Estimates for ideal, clean interfaces

Compound, Theory, Remark, Work of separation [J/m²]
La(001) on AlN(10−10) (wurtzite structure), estimated r2SCAN+rVV10, this method failed its lab check, 2.15
Fm-3m Ag(111) on P212121 BaGeO3(001), estimated r2SCAN+rVV10, this method failed a lab check: work of separation, 0.58
indium monotelluride (100) [Fm-3m] on lithium fluoride (100) [Fm-3m], estimated r2SCAN+rVV10, this method failed a lab check: work of separation, 0.21
SrNbO3(010) [Pnma] on strontium titanate (100) [Pm-3m], estimated r2SCAN+rVV10, this method failed a lab check: work of separation, 3.31
P4/mmm MnPd(110) on I4/mcm Ir3Si(110), estimated r2SCAN+rVV10, -, 4.7
Mo3Ge(100) [Pm-3n] on germanium monosulfide (100) [Pnma], estimated r2SCAN+rVV10, this method failed a lab check: work of separation, 2.25
Pbcn V2C(010) on P42/nmc Nb4O5(100), estimated r2SCAN+rVV10, -, 4.55
tungsten carbide (11-20) [P-6m2] on Sr3SiO(100) [Pnma], estimated r2SCAN+rVV10, this method failed a lab check: work of separation, 1.93
Pb(001) on B-ended MoB2(0001) (rhombohedral MoB2 structure), estimated r2SCAN+rVV10, "this method has passed no lab check, and failed one on pairs that react", 1.43
Cr(110) on CaCO3(10−14) (calcite structure), estimated r2SCAN+rVV10, this method failed a lab check: a work of adhesion's change between two substrates, 1.06
tungsten(110)/hafnium monosilicide (210) (FeB type), estimated r2SCAN+rVV10, "this method has passed no lab check, and failed one on pairs that react", 4.26
In(101) on Mo5Si3(101) (W5Si3 structure), estimated r2SCAN+rVV10, "this method has passed no lab check, and failed one on pairs that react", 2.32